Machine-learning estimates, not calculations

With ML-estimated HSE06, we obtain for Br on O's site next to S on O's site in monoclinic HfO2 a binding energy in the neutral charge state of 0.59 eV.

Calculations on one Ta atom in place of a host Ga atom and N at a site normally held by O on neighbouring sites in beta-Ga2O3 (C2/m) with ML-predicted HSE06 yield a pair binding energy (N_O(-1) + Ta_Ga(+2) → N_O–Ta_Ga(+1)) of 1.27 eV.

With ML-HSE06, we obtain for Ag on Si's site next to interstitial O in diamond cubic Si a binding energy (attraction positive) for Ag_Si(-1) + O_i(0) → Ag_Si–O_i(-1) of 0.5 eV.

With ML-predicted HSE06, we obtain for B on In's site next to Mg on In's site in bixbyite In2O3 a complex binding energy for total charge -1 of 0.07 eV.

With ML-predicted HSE06, we obtain for one Sn atom in place of a host Ge atom next to the Cr_i defect in diamond-cubic Ge (Fd-3m) a binding energy of the complex formed via Sn_Ge(0) + Cr_i(+1) → Sn_Ge–Cr_i(+1) of 0.08 eV.

Calculations on the nearest-neighbour pair of As on the Al sublattice and one Ca atom in place of a host Al atom in α-Al2O3 (R-3c) with ML-HSE06 yield a binding energy (attraction positive) for As_Al(+2) + Ca_Al(-1) → As_Al–Ca_Al(+1) of 1.2 eV.

With surrogate HSE06, we obtain for Na on Cd's site next to Sn on Cd's site in zinc-blende CdTe (F-43m) a binding energy for E_F pinned at the valence band's top of 0.62 eV.

With ML-estimated HSE06, we obtain for the nearest-neighbour configuration of the Cl_O substitutional defect and a single In atom replacing Cu in cuprite (Cu2O) a binding energy (positive if they attract) (Fermi level at the valence band's top) of -1.12 eV.

Calculations on the Be-on-Si substitution directly beside C at a site normally held by O in α-quartz SiO2 (P3221) with estimated HSE06 yield a E_B (neutral) of 5.38 eV.

Calculations on a Li interstitial paired with a N interstitial in wurtzite GaN with ML-predicted HSE06 yield a binding energy (positive if they attract) (Li_i(+1) + N_i(0) → Li_i–N_i(+1)) of 0.52 eV.

With estimated HSE06, we obtain for the F_O-Ga_O pair in hafnon, HfSiO4 a binding energy (Fermi level at the valence band's top) of -1.45 eV.

Calculations on the first-neighbour pair formed by Ag occupying one La site and one Se atom in place of a host O atom in rhombohedral LaAlO3 with ML-estimated HSE06 yield a Fermi-level-dependent binding energy at the conduction band's bottom of 0.86 eV.

With ML-predicted HSE06, we obtain for Be in place of one Al atom next to F replacing an As atom in zinc-blende AlAs a pair binding energy (Be_Al(-1) + F_As(0) → Be_Al–F_As(-1)) of 0.48 eV.

Calculations on lithium substituting for gallium beside an aluminum atom occupying a zinc site in InGaZnO4 (P2/m) (an ordered alloy) with ML-predicted HSE06 yield a binding energy (positive if they attract) (Al_Zn(+1) + Li_Ga(0) → Al_Zn–Li_Ga(+1)) of 0.19 eV.

Calculations on Se on Ge's site next to Zn on Si's site in SiGe, ordered as zinc blende (the real alloy is random) with ML-estimated HSE06 yield a complex binding energy with E_F at the conduction band's bottom of 1.35 eV.

With ML-predicted HSE06, we obtain for substitutional B on the Ge site adjacent to Si occupying one O site in quartz-type GeO2 an energy released by the reaction B_Ge(-1) + Si_O(+4) → B_Ge–Si_O(+3) of 5.23 eV.